Properties predicted by machine learning for possibly hypothetical materials (not first-principles results):

| Formula | Space group | System | Theory | Remark | Result |
|---|---|---|---|---|---|
| NbN(100) [Fm3̄m]/YSF(101̄0) [P6₃/mmc] contact, fit 2 | - | - | ML-r²SCAN+rVV10 with HSE06 band edges | this method failed a lab check | electron barrier 0.29 eV |
| Al(111)/1L-HfS₂ | - | - | ML-r²SCAN+rVV10 with HSE06 band edges | this method failed a lab check | electron barrier 0.28 eV |
| CrRh₄ | P3̄m1, trigonal | - | ML-DFT (r2SCAN) | - | bulk modulus 247 GPa |
| HfGa₂Ge | I4/mmm, tetragonal | - | ML-DFT (r2SCAN) | - | bulk modulus 110 GPa |
| CeP5O14 | P1 | - | ML-hybrid DFT (HSE06) | - | estimated band gap 4.60 eV |
| Al5Fe2Cu8Sn5 | P4/nbm | - | ML-DFT (r2SCAN) | without LO-TO splitting | top optical phonon 325 cm⁻¹ |
| (0001)-oriented Ba₂NCl surface | R3̄m, rhombohedral | from the bulk band edges | ML-hybrid DFT (HSE06) | - | ionization potential 5.00 eV |
| Ge/In0.25Ga0.75P0.5Sb0.5 on Ge(110) | - | - | ML-HSE06 + spin-orbit coupling | this method failed a lab check | electron barrier from the first layer into the second 0.03 eV |
| Sc6CrO12 | P-3m1 | - | ML-DFT (r2SCAN) | - | energy of formation -3.33 eV per atom |
| Na(111) [Im3̄m]/Ir(100) [Fm3̄m] junction | - | - | ML-r²SCAN+rVV10 | this method failed a lab check | work of separation 2.24 J/m² |
| amorphous Ge15Si5Se48Te32 | - | - | an ML model of a learned potential | - | density 4.45 g/cm³ |
| Hf₃Cu₂Ni₃Pt₂₆W₂ | Pmn2₁, orthorhombic | - | ML-DFT (r2SCAN) | - | bulk modulus 248 GPa |
| AgZnGaS3 | Cm | (010) surface | an ML model of the study of adsorption in HSE06+D4 (starting from r²SCAN's structures) | - | adsorption energy of S by HSE06+D4 0.67 eV |
| Sr₇Cd₄As₄Te₅ | R3̄m, rhombohedral | temperature: 300 | ML-r²SCAN+rVV10 | - | mean lattice thermal conductivity with one isotope of each element at 300 K by the Boltzmann equation in r2SCAN 2.04 W/(m K) |
| GdZnCdBSeS₄ | R3m, rhombohedral | - | ML-DFT (r2SCAN) | - | electronic permittivity by r2SCAN 5.96 |
| K₃OBr | P2/m, monoclinic | - | ML-r²SCAN and r²SCAN+rVV10 | - | static permittivity 8.0 |